formula & space group & method & remark & result \\
\hline
a-B2O3-Sc2O3-Nb2O5 (molar ratio 47:41:12) & - & ML-DFT (r2SCAN) & a learned potential made the glass & static relative permittivity εr 11.8 \\
C4H10ClNO3 & P21 & ML-r2SCAN+rVV10 & - & bulk modulus K 17.3 GPa \\